Learned estimates of DFT results for materials that may not exist (not first-principles results)

Compound  Space group  Case  Theory  Remark  Formation energy with the Fermi level at midgap [eV]
Mn$_2$BeCu$_6$Ge$_3$S$_{12}$  P$\bar{1}$  nitrogen dopant on a sulfur site, at the chemical potential limit most favorable to the defect  ML-r2SCAN with HSE06 band edges  further charges may be stable  1.89